Estimates, from a fitted model

Each compound, then its ML-estimated elastic constant C33 [gigapascals]
Rb2Pd3CS5: 37.7
Mg0.056Zr0.0168Hf0.0392Al0.888N: 330
ReAgSe0.2S3.8: 57
hexagonal Y3In [P63/mmc]: 91
Mg0.97Mn0.03O2H2: 48.9
As4Ge3: 86
BaYbO4: 120
CdMnO2: 220
Nd4MnS6O: 128
hexagonal KSe3Ag5 [P-6]: 63
Sc0.95Ga0.05N: 415
KLiSeO4: 56
Hf0.056Mg0.056Al0.888N0.8O0.2: 314
Mg0.96Mn0.04O2H2: 49.3
H1.96Cl0.04: 2.03
PdC: 360
MgClF: 67
Li0.95Y0.05: 16.6
Er2CoAl4Ge2: 178
rhombohedral Sr3LaFeO6 [R-3c]: 214
YbSi2: 147
Ca3Zr2Br3F11: 67
Tl3SbSe3: 30.5
SiMo5P2: 391